Properties predicted by machine learning for possibly hypothetical materials.

orthorhombic Ba24Sn4Pt9Au2 (space group Cmmm, orthorhombic) by ML-r²SCAN => real permittivity ε′ at 633 nm 0
Mn3Ti3I2O16 (space group Cm) by ML-r2SCAN+U shifted to the HSE06 gap => direct contribution to the absorption coefficient at 589 nm 1 per μm